Estimates, from a fitted model

# ML-estimated linear thermal expansion coefficient [×10⁻⁶ K⁻¹]; ML-estimated Debye temperature [K]; ML-estimated room-temperature thermal conductivity [W/mK]
S8ScTa6 = 8.8 310 2.94
Cu2Ga0.02Ge0.98S3 = 9.5 324 1.95
Cd2Mo2S7 (cadmium molybdenum sulfide) = 10.7 227 1.99
C2/c Al2Ge2PbO8 = 3.2 363 2.19
CaCrCoO4 (calcium chromium cobalt oxide) = 10.4 484 3.38
Cd2SeTe = 4.6 169 3.36
HfMn4C5 = 9.3 642 13.5